Rough figures, taken from calculations and perturbed at random

monoclinic HfO2 [P21/c], Sn on Hf's site next to interstitial N
functional: approximate HSE06
(+/0) level relative to the valence band maximum: 2.53 eV